Within ML-r2SCAN+U, LaCoTeO6 (P312) is found to have a maximum g_33 over all directions of 29 mV m/N. Na6CdBr8 (Fm-3m) was studied in ML-HSE06 hybrid DFT, where its atomic volume equals 28.6 A^3/atom. Cs2ScCuI6 (Fm-3m) was studied in ML-r2SCAN+rVV10, where its electron DOS mass m_de equals 4.3 mₑ. Bi2Se6O21 (P-1) was studied in ML-r2SCAN meta-GGA, where its ionic contribution to the dielectric constant equals 10.0. MnSn(PO4)2 (P2_1/m) was studied in ML-r2SCAN+U, where its mass density equals 4.02 g cm⁻³. Ni3PdGe4 (Pm) was studied in ML-r2SCAN meta-GGA, where its (ρλ)_max (worst transport axis) equals 18.3 ×10⁻¹⁶ Ω m². Cu3BaS4 (P-43m) was studied in ML-r2SCAN meta-GGA, where its Debye temperature θ_D from the average phonon frequency equals 342 K. Within ML-r2SCAN+U, PbMn2F6 (P4_2/mnm) is found to have a vibrational Helmholtz energy A_vib at 298 K of -9 meV per atom. Within ML-r2SCAN with HSE06's shift, a-Al0.62B0.2Si0.18O1.06N0.35 (remark: a learned potential made the glass; this method failed a lab check) is found to have an index of refraction at 633 nm of 1.719. YPtSi (Pnma) was studied in ML-r2SCAN meta-GGA, where its interband ε_2 at 1.25 eV equals 17.6. Within ML-r2SCAN meta-GGA, ordered PtGe0.5Sn0.5 (Pm) is found to have a ratio of absorption cross-section to particle volume for a small sphere suspended in water at wavelengths of 700 to 1350 nm of 5.47 μm²/μm³. Within ML-r2SCAN meta-GGA, LaMg2Sc6Mn3Rh6 (P-4m2) is found to have a reflectance (λ = 450 nm) of 45.6 %. Within ML-r2SCAN meta-GGA, Zr5GeTe4 (I4/m) is found to have a centroid of the phonon DOS of 139 cm⁻¹. Within ML-r2SCAN meta-GGA, Ca6Sm2Mg2TlZn4 (Pmma) is found to have a T_vis of a 10 nm film of 34.6 %. Sr2MgGa3Al4 (Imm2) was studied in ML-r2SCAN meta-GGA, where its lightness (L*) equals 81.3. TaAlCu2Hg2Au2S8 (C2/m) was studied in ML-r2SCAN meta-GGA, where its ΔE to next CB equals 0.44 eV.